Machine-learning estimates, not calculations

Crystal, Functional, Remark, Result
cubic SrTe(100)/orthorhombic ScAlN2(110) [wurtzite (10-10)] interface, estimated r2SCAN+rVV10, -, work of interfacial separation 1.4 J m⁻²
Sn(100) on BeAl2O4(100) (olivine structure), estimated r2SCAN+rVV10, this method failed a lab check: a work of adhesion's change between two substrates, work of separation (WoS) 0.94 J m⁻²
hexagonal Co(10-11)/chalcopyrite CuBS2(103) interface, estimated r2SCAN+rVV10, this method failed a lab check: work of separation, work of interfacial separation 1.93 J m⁻²
Ba(110) on MgWO4(−111) (wolframite structure), estimated r2SCAN+rVV10, this method failed a lab check: a work of adhesion's change between two substrates, work of separation (WoS) 1.33 J m⁻²
Nb(110) on PtSi(011) (MnP structure), estimated r2SCAN+rVV10, "this method has passed no lab check, and failed one on pairs that react", work of separation (WoS) 3.63 J m⁻²
trigonal Sb2Te(0001)/cubic ScAl3(111) interface, estimated r2SCAN+rVV10, -, work of interfacial separation 0.92 J m⁻²
hexagonal Mo2GaC(10-10)/cubic ScPtSb(100) interface, estimated r2SCAN+rVV10, this method failed a lab check: work of separation, work of interfacial separation 1.64 J m⁻²
monoclinic CoGe(100)/rhombohedral InF3(10-14) interface, estimated r2SCAN+rVV10, this method failed a lab check: work of separation, work of interfacial separation 1.15 J m⁻²